According to ML-r²SCAN, the (103) facet of TiV$_{2}$O$_{6}$ [P4$_{1}$2$_{1}$2] (from the bulk band edges) has an ionisation energy of 6.04 eV.